Estimated by a model fitted to DFT

ML-estimated r²SCAN+rVV10 run on La (0001) (P63/mmc) on WS2 (0001) (P63/mmc) (remark: this method failed a lab check: work of separation) finished: work of separation = 1.2 J/m²
ML-estimated r²SCAN+rVV10 run on Ni (100) (Fm-3m) on Sr2ZnN2 (001) (I4/mmm) (remark: this method failed a lab check: work of separation) finished: work of separation = 1.2 J/m²
ML-estimated r²SCAN+rVV10 run on Li (100) (Im-3m) on PrB6 (111) (Pm-3m) finished: work of separation = 1.6 J/m²
ML-estimated r²SCAN+rVV10 run on TiRu (111) (Pm-3m) on TiSi (001) (Pnma) finished: work of separation = 3.8 J/m²
ML-estimated r²SCAN+rVV10 run on SnTe (110) (Fm-3m) on CaF2 (110) (Fm-3m) finished: work of separation = 0.3 J/m²
ML-estimated r²SCAN+rVV10 run on ZrRu (100) (Pm-3m) on TiAlN2 (001) (P4/mmm) [rock salt (100)] finished: work of separation = 3.7 J/m²
ML-estimated r²SCAN+rVV10 run on CaP (10-10) (P-62m) on Cu2CdSnTe4 (101) (I-42m) finished: work of separation = 1.2 J/m²
ML-estimated r²SCAN+rVV10 run on Bi (0001) (R-3m) on BN (0001) (P63/mmc) (remark: this method failed a lab check: work of separation) finished: work of separation = 0.3 J/m²
ML-estimated r²SCAN+rVV10 run on P-6m2 WN(10-10) on P3221 SiO2(10-10) (remark: this method failed a lab check: work of separation) finished: work of separation = 1.4 J/m²
ML-estimated r²SCAN+rVV10 run on TaN (10-10) (P-6m2) on Y3Ge5 (001) (Fdd2) finished: work of separation = 1.3 J/m²
ML-estimated r²SCAN+rVV10 run on Fe (110) on HfSi (210) (remark: this method has passed no lab check, and failed one on pairs that react) finished: work of separation = 3.9 J/m²
ML-estimated r²SCAN+rVV10 run on BaH2 (100) (Pnma) on PaOBr3 (10-1) (C2/m) finished: work of separation = 0.7 J/m²
ML-estimated r²SCAN+rVV10 run on P6222 TaGe2(0001) on P-3m1 Ag2BaS2(0001) (remark: this method failed a lab check: work of separation) finished: work of separation = 1.2 J/m²
ML-estimated r²SCAN+rVV10 run on As (0001) (R-3m) on Sr3V2O8 (0001) (R-3m) (remark: this method failed a lab check: work of separation) finished: work of separation = 0.3 J/m²
ML-estimated r²SCAN+rVV10 run on Ir3Si (101) (I4/mcm) on Nb (110) (Im-3m) finished: work of separation = 5.7 J/m²
ML-estimated r²SCAN+rVV10 run on Ta (110) (Im-3m) on TbHg (100) (Pm-3m) finished: work of separation = 3.1 J/m²
ML-estimated r²SCAN+rVV10 run on PrNbO4 (22-1) (C2/c) on SmSI (0001) (R-3m) finished: work of separation = 0.4 J/m²
ML-estimated r²SCAN+rVV10 run on R-3m KLaS2(0001) on Cmce LaOS(110) finished: work of separation = 0.8 J/m²
ML-estimated r²SCAN+rVV10 run on LaPt2 (111) (Fd-3m) on Rb2O (111) (Fm-3m) (remark: this method failed a lab check: work of separation) finished: work of separation = 1.4 J/m²
ML-estimated r²SCAN+rVV10 run on YIr2 (100) (Fd-3m) on WO3 (001) (P4/nmm) (remark: this method failed a lab check: work of separation) finished: work of separation = 2.8 J/m²
ML-estimated r²SCAN+rVV10 run on MoTe2 (0001) (P63/mmc) on CaPtO3 (011) (Cmcm) finished: work of separation = 0.6 J/m²
ML-estimated r²SCAN+rVV10 run on CaAg (010) (Cmcm) on BaCu2Se2 (101) (Pnma) (remark: this method failed a lab check: work of separation) finished: work of separation = 1.2 J/m²
ML-estimated r²SCAN+rVV10 run on Fm-3m RaF2(111) on P-3m1 SnSe2(0001) finished: work of separation = 1.1 J/m²
ML-estimated r²SCAN+rVV10 run on Pm-3m ScRh3(111) on P4/mbm Hf3Si2(100) finished: work of separation = 4.4 J/m²